Estimated by a model fitted to DFT

{"compound": "SiC", "space_group": "F-43m", "system": "Fe migration by the vacancy mechanism, 3C, on C's site, paired with a vacancy of C, charge 0", "method": "ML-HSE", "migration barrier [eV]": 5.07}
{"compound": "monoclinic HfO2", "system": "C-Ta pair (C_i–Ta_Hf)", "method": "estimated HSE", "remark": "shallow levels aren't counted", "E(5+/3+) - E_VBM [eV]": 2.53}
{"compound": "monoclinic O2Zr", "system": "Ti-Nb pair (Ti_Zr–Nb_Zr)", "method": "ML-estimated HSE", "Eb for neutral pair from neutral constituents (isolated defects minus complex) [eV]": 0.36}
{"compound": "alpha-quartz GeO2", "space_group": "P3_121", "system": "Hf-C pair (Hf_Ge–C_Ge)", "method": "surrogate HSE", "Eb for C_Ge^1+ + Hf_Ge^0 → (C_Ge-Hf_Ge)^1+ (isolated defects minus complex) [eV]": 0.79}
{"compound": "α-Al2O3", "system": "Sn-La pair (Sn_Al–La_Al)", "method": "ML-HSE", "Eb for neutral pair from neutral constituents (isolated defects minus complex) [eV]": 0.18}
{"compound": "monoclinic Ga2O3", "system": "vacancy-I pair (V_Ga–I_O)", "method": "surrogate HSE", "Eb for Fermi energy at mid-gap (isolated defects minus complex) [eV]": 3.81}